Output of a DFT surrogate for known or invented materials (not simulated directly).

We ran an ML model of a dielectric-dependent hybrid with spin–orbit coupling on BiAl0.25Lu0.75O3/SrZrO3 on PbZr0.5Ge0.5O3(001) (remark: this method failed a lab check) and found that its E_v(BiAl0.25Lu0.75O3) - E_v(SrZrO3) is 1.31 eV.
When the (010) facet of LaCa2Se2Cl3 (Cmc21, No. 36) is calculated with ML-r2SCAN, the VBM depth below vacuum is 5.90 eV.
When rocksalt sodium hydride is calculated with ML-r2SCAN, the low-frequency dielectric constant is 7.4.
When Mg in an interstitial position in titanium disulfide (TiS2) (R-3m, No. 166) is calculated with an ML model of the study of a defect (r2SCAN+rVV10, against HSE06's band edges) (remark: further charges may be stable), the ΔE_f of the defect at midgap under optimal growth conditions for its formation is 0.41 eV.
When AlZnFe2Co2Ni2 (P4/mmm, No. 123) is calculated with ML-r2SCAN, the room-temperature resistivity is 6.5 μΩ-cm.
We ran ML-r2SCAN on PtGe on N-terminated diamond(001) and found that its interface energy E_int is 3.85 J/m2.
When the neutral Se vacancy in Cu2SbGeSe4 (Pmn21, No. 31) (Se-rich) is calculated with ML-HSE06, the E_f is 1.45 eV.
When Pb3Ti2O7 (I4/mmm, No. 139) is calculated with ML-r2SCAN, the m_h* is 0.58 m_e.